Machine-learning estimates, not calculations

| Formula | Method | Work of separation per unit area [J/m^2] |
|---|---|---|
| HoMg(110)/Ti<sub>3</sub>B<sub>4</sub>(001) junction | surrogate r²SCAN+rVV10 | 2.43 |
| tetragonal MoO<sub>2</sub>(001)/Ti<sub>3</sub>O(10-10) junction | surrogate r²SCAN+rVV10 | 4.53 |
| Pnma Pd3B(001) on P21/c Pd7Se2(001) | surrogate r²SCAN+rVV10 | 2.66 |
| MgIn<sub>2</sub>S<sub>4</sub>(100)/MgSe(100) junction | surrogate r²SCAN+rVV10 | 0.41 |